Estimated by a model fitted to DFT

Formula	Space group	System	Method	Remark	Result
diamond-cubic germanium	Fd-3m	lithium at an interstitial site neighboring substitutional vanadium	ML-HSE	-	pairing energy (vanadium(Ge)⁻ + Li(i)⁺ → (vanadium(Ge)-Li(i))⁰, positive if bound) 0.59 eV
bulk hexagonal BN	-	single K interstitial and W at a site normally held by B on neighbouring sites	estimated HSE06	shallow levels aren't counted	charge transition level (+2/+1) below the conduction band minimum 3.08 eV
alpha-quartz SiO2	P3221	V_Si vacancy beside Si on the O site	estimated HSE06	-	defect-pair binding energy for Si_O(+2) + v_Si(0) → Si_O–v_Si(+2) 10.81 eV
wurtzite ZnO	-	germanium on the zinc site next to a lithium interstitial	ML-HSE06	shallow levels aren't counted	+3/+1 level, VBM-referenced 1.89 eV
GaP	F-43m	As interstitial in the +2 charge state, zinc-blende	ML-predicted r2SCAN	-	migration barrier 1.12 eV
Hf0.5Zr0.5O2 in hafnia's polar orthorhombic form, with Hf and Zr in alternate (001) planes	-	Ca on Zr's site next to a vacancy of Zr	ML-HSE06	shallow levels aren't counted	E(-3/-4) − E_VBM 2.04 eV
rutile SnO2	-	Al_Sn-Fe_Sn pair	surrogate HSE06	shallow levels aren't counted	thermodynamic charge transition level (+1/0) from the valence band 0.74 eV
rock-salt MgO	-	nearest-neighbor pair of N at an O site and substitutional Be on the Mg sublattice	estimated HSE06	-	binding energy (positive if they attract) (Fermi level at mid-gap) 0.62 eV
alpha-Al2O3	-	Ca substituting for Al directly beside a single I atom replacing O	surrogate HSE06	shallow levels aren't counted	energy of the +3/+2 transition above the valence band top 0.56 eV
wurtzite GaN	-	N monovacancy and Ta occupying one Ga site side by side	estimated HSE06	-	fixed-charge binding energy (q = -1) 2.19 eV
polar orthorhombic HfO2	-	Re_Hf substitutional defect and substitutional Ni on the Hf site on neighbouring sites	ML-estimated HSE06	-	energy released by the reaction Ni_Hf(-3) + Re_Hf(-2) → Ni_Hf–Re_Hf(-5) -0.34 eV
4H-SiC	-	nearest-neighbour configuration of an extra Li atom between lattice sites and a single Si atom replacing C	ML-HSE06	-	binding energy (positive if they attract) (Si_C(0) + Li_i(+1) → Si_C–Li_i(+1)) 0.36 eV